| Crystal | Symmetry | Theory | Result |
|---|---|---|---|
| Ni6Ga2O9 | No. 162 | ML-r²SCAN+U | elastic constant (C12) 137 GPa |
| AgBi2CoO6 | No. 42 | ML-HSE06 | electronic polarisability 21.6 Å³ per formula unit |